Estimates, from a fitted model

Columns: ML-estimated formation enthalpy [eV/atom]; ML-estimated total thermal conductivity [W/(m K)]; ML-estimated highest Raman-active frequency [cm^-1]; ML-estimated bulk modulus [GPa]; ML-estimated volume per atom [Å^3]
BiLaO3 = -2.5, 1.42, 590, 74, 16.50
Y3Mg6Ge3AuO18 = -2.8, 3.09, 820, 134, 11.76
Ce0.88La0.12O1.97 = -3.8, 7.6, 520, 194, 13.57
Fe0.8Mn0.2SO4 = -1.6, 2.68, 1200, 62, 12.16
Co3Ta3KS2O15 = -2.1, 2.03, 1100, 75, 13.45
Zr6Rb2O13 = -3.5, 2.60, 820, 128, 14.58
Zr4Cd = -0.11, 16.7, 200, 89, 22.5
ZrN0.5152C0.0448 = -1.4, 17.3, 570, 172, 15.52